Machine-learning estimates, not calculations

Within ML-predicted HSE06, interstitially diffusing B, q = -1 in WSe2 [P63/mmc] (bulk 2H) is found to have a migration barrier of 1.28 eV.
Within surrogate HSE06, Zr on Sn's site next to a vacancy of O in litharge-type SnO (remark: shallow levels aren't counted) is found to have a ε(+2/0) referenced to the valence band edge of 0.31 eV.
A complex of C at a Cu site and Si replacing a Cu atom in cuprite Cu2O was studied in ML-HSE06 (remark: shallow levels aren't counted), where its ε(+1/0) referenced to the valence band edge equals 0.93 eV.
S-site N with an adjacent S vacancy in the +1 charge state in zinc-blende ZnS was studied in ML-HSE06, where its migration barrier equals 2.07 eV.
Within estimated r2SCAN, vacancy-mediated Ta diffusion in CaF2 [Fm-3m] (fluorite-type, on Ca's site, paired with a vacancy of Ca, charge +1) is found to have an activation energy for migration of 3.04 eV.
Within surrogate r2SCAN, nickel migration by the interstitial mechanism in Ga2O3 [C2/m] (β-phase, charge +3) is found to have a migration barrier of 0.62 eV.
Sb interstitial in the +1 charge state in bulk 2H-MoS2 was studied in ML-r2SCAN, where its kinetic barrier to long-range diffusion equals 0.93 eV.
Within surrogate HSE06, a vacancy of Hf next to a vacancy of Hf in ferroelectric orthorhombic HfO2 is found to have a stabilization energy of the pair in v_Hf(-2) + v_Hf(-2) → v_Hf–v_Hf(-4) of 0.9 eV.
Al on Zr's site next to Zn on Zr's site in monoclinic ZrO2 [P21/c] was studied in ML-predicted HSE06 (remark: shallow levels aren't counted), where its E(+2/+1) − E_VBM equals 0.29 eV.
Within estimated HSE06, the Lu_Ga substitutional defect next to Y substituting for Ga in wurtzite GaN [P63mc] is found to have a complex binding energy with E_F at mid-gap of -0.07 eV.
A complex of a Ga atom occupying a La site and a missing La atom in rhombohedral LaAlO3 was studied in ML-estimated HSE06, where its binding energy of the neutral pair equals 0.74 eV.
Within ML-HSE06, tantalum in place of one lanthanum atom next to a Mn_i interstitial in hexagonal La2O3 is found to have a binding energy, neutral complex from neutral partners of 1.22 eV.
Substitutional As on the Ge sublattice paired with a Cd_Ge substitution in rutile GeO2 was studied in ML-predicted HSE06 (remark: shallow levels aren't counted), where its E_C − ε(+1/0) equals 3.28 eV.
Within estimated HSE06, Cl at a site normally held by C adjacent to the N_Si substitutional defect in 4H-SiC [P63mc] (remark: shallow levels aren't counted) is found to have a transition level above valence band (+1/0) of 2.57 eV.
Re interstitial [+1] in zinc-blende GaP was studied in estimated r2SCAN, where its migration energy equals 1.22 eV.
Within estimated HSE06, the nearest-neighbour configuration of one Re atom in place of a host Al atom and N occupying one O site in theta-Al2O3 is found to have a binding energy (positive if they attract) (between neutral defects) of 2.74 eV.
W on the Ti site paired with a Zr atom occupying a Ti site in anatase TiO2 was studied in surrogate HSE06 (remark: shallow levels aren't counted), where its ε(+1/0) − E_V equals 3.56 eV.
Hf substituting for Mg paired with interstitial Cl in rock-salt MgO was studied in ML-HSE06, where its pair binding energy for a Fermi level at the valence band's top equals -0.81 eV.
Ga on O's site next to Na on In's site in bixbyite In2O3 was studied in ML-estimated HSE06, where its binding energy with pair and constituents neutral equals 5.26 eV.
The Ni_i-Ni_i complex in zinc-blende CdTe was studied in surrogate HSE06, where its energy gain upon Ni_i(+1) + Ni_i(+1) → Ni_i–Ni_i(+2) equals 0.08 eV.
Y on Zn's site next to Zn on Ga's site in crystalline InGaZnO4, with Ga and Zn ordered in rows was studied in ML-HSE06 (remark: shallow levels aren't counted), where its location of ε(+1/0) above the valence band edge equals 0.28 eV.
Within estimated HSE06, a vacancy left by a missing Hf atom paired with Nb at a site normally held by Si at nearest-neighbour distance in HfSiO4 [I41/amd] (remark: shallow levels aren't counted) is found to have an energy of the -1/-3 transition above the valence band top of 1.92 eV.
The complex formed by substitutional Ga on the Si site and an interstitial vanadium atom in zinc blende SiGe [F-43m] (chemically ordered alloy) was studied in surrogate HSE06, where its binding energy (positive if they attract) (Ga_Si(-1) + vanadium_i(+2) → Ga_Si–vanadium_i(+1)) equals 0.82 eV.
Within ML-HSE06, a nearest-neighbor pair of interstitial Fe and C substituting for In in In0.5Ga0.5As, with In and Ga in alternate (001) planes (the real alloy is mostly random) is found to have an energy gain upon C_In(+1) + Fe_i(0) → C_In–Fe_i(+1) of 0.32 eV.